Estimates, from a fitted model

Columns: ML-estimated heat of formation [eV/atom]; ML-estimated isotropic shear modulus [GPa]
Al2Mo3H18O21 = -1.53 15.9
RbZnBr3 = -1.55 6.6
Au3Pt = 0.02 34.5
LaTbO3 = -3.81 67
Pnma InCrS3 = -0.82 32.8
Ce3Mn5O13 = -2.77 67
K2CdCl4 = -1.91 8.9
Sm2Cu21Si6Ag2Pb2 = -0.17 53
In2Sn5 = -0.04 14.1
Pnma Tm5Bi3 = -0.83 32.4
Gd3NiI5O9 = -2.01 25.2
EuHf6N9 = -1.81 125
caesium cadmium triiodide (CsCdI3) (P63/mmc) = -1.18 6.2
Mo0.75W0.25SO6 = -1.65 20.0
SbBrO = -1.13 15.1
EuTe3 = -0.98 20.9
K2SnF6 = -2.98 13.9
PBMo = -0.59 166
Pr0.03Nd0.97CoO2.985 = -2.59 90
Yb3Br4N3O7 = -1.59 13.3
Tl2V4Cr3O20 = -1.98 24.3
Na3Al = 0.04 5.7
V0.2Ta0.8H1.5 = -0.20 74
Na2ZnH4 = -0.22 15.0